Machine-learning estimates for materials that may not exist (not first-principles results).

formula & space group & method & result \\
\hline
Ba2GeSnSe2S2 & C2 & ML-r²SCAN+rVV10 and r²SCAN & electron polaron binding 37 meV \\
C10H24ZnCl2B4S2 & P-1 & ML-DFT-r2SCAN & r2SCAN gap without the coupling 4.89 eV \\
CsBeAcF6 & P21/m & ML-r²SCAN+SOC & valence spin splitting coefficient α 0.0000 eV Å \\
TiOs6Cu5 & Cmmm & ML-DFT-r2SCAN & volume 13.1 Å³ per atom \\
NiW2O7 & P21 & ML-r²SCAN+U+rVV10 & magnetisation 0.000 T \\
La6ZnGePd3Rh & C2/m & ML-DFT-r2SCAN & interband ε2 (5 eV) 7.25 \\
Y2VO4(PO4) & Fmm2 & ML-r²SCAN+SOC & valence spin splitting 0.03 meV \\
CuBSe2(101) [I-42d] covered by La2SiO5(10-1) [P21/c] & - & ML-r²SCAN+rVV10 & shortest distance across 1.80 Å \\
Nb2V6Ni5Pd6Au & C2/m & ML-DFT-r2SCAN & spin polarisation at Fermi level 9 % \\
Sr5Tm8Zn4O21 & I4/m & ML-DFT-r2SCAN & vibrational free energy (50 K) 53.1 meV/atom \\
Ca2FeAl2Ge4GaO16 & P-1 & ML-r²SCAN+U shifted to the HSE06 gap & direct absorption at 589 nm 0.0 per μm \\
CoHfF6 & Immm & ML-r²SCAN+U & predicted gap slope with log volume 1.19 eV \\
Mg2ZrPt4Si3 & P-4m2 & ML-DFT-r2SCAN & lowest plasma frequency 2.85 eV \\
In2CaMnO6 & R-3 & ML-r²SCAN+U & hole mass (in the ab plane) 3.8 m_e \\
C12H24B2F8GdNa5O21 & R32 & ML-r²SCAN+rVV10 & Debye temperature of the mean phonon frequency 1749 K \\
Ba3AuGa3Zn2 & P41212 & ML-DFT-r2SCAN & colour CIELAB (L*) 78.4 \\